Q: What does ML-r2SCAN with HSE06 band edges give for substitutional Cu on the Lu site (CuLu) in Lu₃O₁₂Tm₅ [R-3] (remark: further charges may be stable; 4f levels left out)?
A: The trap level E_t − E_v (0/−) is 2.2 eV.

Task: estimate the ML-HSE06 result for Ag₂CdS₄Si [I-42m].
Answer: electronic dielectric constant 5.4

Q: What does ML-r2SCAN+U give for As₂CsO₂₆TaW₆ [R3]?
A: The estimated E_gap is 2.5 eV.

Q: What does ML-r2SCAN give for an isolated Hf solute atom in Pd [Fm-3m]?
A: The dissolution energy from the elemental solute is -3.8 eV.

Q: What does ML-r2SCAN give for Co₆Ir [I4/mmm]?
A: The formation energy per atom is 0.0 eV per atom.

Task: estimate the ML model of a dielectric-dependent hybrid with spin–orbit coupling result for BaTiO3/Na0.5Ag0.5TaO3 on SrTiO3(001) (remark: this method failed a lab check).
Answer: VBM of BaTiO₃ relative to Na₀.₅Ag₀.₅TaO₃ -0.1 eV

Task: estimate the ML-r2SCAN result for F₆NORuSc [Imm2].
Answer: electron effective mass m* 13 m_0

Task: estimate the ML-r2SCAN on a learned potential's paths result for diffusion of interstitial Cs in B₂Cs₃O₆Y [P-3m1] (ion charge: 1, path: the easiest).
Answer: migration energy ΔE_m 0.2 eV